Task: estimate the ML-r2SCAN+rVV10 result for the (101) surface of K2HfO3 [Pnma].
Answer: E_vac − E_VBM 3.58 eV

Q: What does ML-r2SCAN+rVV10 give for K₆SrTe₄(10-10) [No. 186]?
A: The E_vac − E_VBM is 3.40 eV.

Q: What does ML-r2SCAN+D4 give for CsRbSb₂O₄(10-1) [No. 5]?
A: The E_vac − E_VBM is 4.18 eV.

Task: estimate the ML-r²SCAN result for CaHo₂ZrN₄(001) [No. 139] (remark: 4f levels left out).
Answer: E_vac − E_VBM 3.26 eV

Q: What does ML-r²SCAN give for LaHf₂F₁₁(001) [No. 5]?
A: The E_vac − E_VBM is 10.23 eV.

Task: estimate the ML-r²SCAN result for CaGa₂GeN₄(101) [No. 121].
Answer: E_vac − E_VBM 3.85 eV

Task: estimate the ML-r²SCAN result for the (11-3) surface of Cs2Ti3O7 [P21/m].
Answer: E_vac − E_VBM 5.08 eV

Task: estimate the ML-r2SCAN+rVV10 result for MgAl₂GeH₃C₆N₉(13-40) [No. 143].
Answer: E_vac − E_VBM 5.80 eV

Q: What does ML-r2SCAN+D4 give for the (11-20) surface of BiInSe3 [R3m]?
A: The E_vac − E_VBM is 5.51 eV.

Q: What does ML-r²SCAN give for CaIn₂O₄(100) [No. 227]?
A: The E_vac − E_VBM is 5.43 eV.

Q: What does ML-r2SCAN+rVV10 give for C₁₄H₁₅NO₂S₂(001) [No. 4]?
A: The E_vac − E_VBM is 5.14 eV.

Q: What does ML-r2SCAN+rVV10 give for Ba₃TiTl₂S₁₂(100) [No. 107]?
A: The E_vac − E_VBM is 4.84 eV.

Task: estimate the ML-r2SCAN+U+rVV10 result for ZnMo₂O₄(310) [No. 62].
Answer: E_vac − E_VBM 4.48 eV

Task: estimate the ML-r²SCAN result for Sr₃Sc₂Si₃O₁₂(110) [No. 230].
Answer: E_vac − E_VBM 5.10 eV

Task: estimate the ML-r2SCAN+rVV10 result for SrWO₄(212) [No. 141].
Answer: E_vac − E_VBM 7.47 eV

Q: What does ML-r2SCAN+rVV10 give for Mg₃ZnTe₄(001) [No. 121]?
A: The E_vac − E_VBM is 6.00 eV.

Task: estimate the ML-r²SCAN result for SiAs(211) [No. 227].
Answer: E_vac − E_VBM 5.28 eV

Task: estimate the ML-r²SCAN result for LaAl₃Te₆(110) [No. 97].
Answer: E_vac − E_VBM 5.36 eV

Q: What does ML-r²SCAN give for the (111) surface of KGaF3 [Fm-3m]?
A: The E_vac − E_VBM is 5.67 eV.

Q: What does ML-r2SCAN+rVV10 give for K₂SrS₂(010) [No. 72]?
A: The E_vac − E_VBM is 3.92 eV.

Task: estimate the ML-r2SCAN+rVV10 result for Sr₄MoO₆(11-20) [No. 167].
Answer: E_vac − E_VBM 2.10 eV

Q: What does ML-r²SCAN give for CaNiO₃(01-12) [No. 148]?
A: The E_vac − E_VBM is 4.78 eV.

Q: What does ML-r²SCAN give for Y₂ScAlO₆(101) [No. 77]?
A: The E_vac − E_VBM is 5.88 eV.

Q: What does ML-r²SCAN give for the (100) surface of Hf11Zr7N24 [Amm2]?
A: The E_vac − E_VBM is 5.18 eV.

Q: What does ML-r²SCAN give for EuPaO₄(101) [No. 123]?
A: The E_vac − E_VBM is 5.89 eV.

Q: What does ML-r²SCAN give for Mg₂SeTe(110) [No. 122]?
A: The E_vac − E_VBM is 6.18 eV.

Q: What does ML-r²SCAN give for the (001) surface of K3Mn2Cl7 [I4/mmm]?
A: The E_vac − E_VBM is 5.54 eV.

Q: What does ML-r2SCAN+rVV10 give for K₃Nd₄InTe₂Se₆(110) [No. 82] (remark: 4f levels left out)?
A: The E_vac − E_VBM is 4.25 eV.

Task: estimate the ML-r²SCAN result for W₂PoO₈(331) [No. 227].
Answer: E_vac − E_VBM 7.84 eV

Task: estimate the ML-r2SCAN+U result for SrFeO₂Br(401) [No. 12].
Answer: E_vac − E_VBM 5.60 eV

Q: What does ML-r²SCAN give for HgGaAlSiSb₄(102) [No. 113]?
A: The E_vac − E_VBM is 4.81 eV.

Q: What does ML-r²SCAN give for the (0001) surface of KTiIO6 [P312]?
A: The E_vac − E_VBM is 5.65 eV.